ZrTeO₅ in R3̄, #148
functional: ML-r2SCAN shifted to the HSE06 gap
photovoltaic efficiency limit of a 0.5 μm film from direct optical transitions: 0.0 %